Formula & Method & Valence offset (film less substrate) [eV] \\
\hline
cubic SrS(100)/cubic GaN(110) interface & ML-r2SCAN+rVV10 with HSE06 band edges & 0.13 \\
hexagonal BN(0001)/cubic TiCoSb(110) interface & ML-r2SCAN+rVV10 with HSE06 band edges & -2.52 \\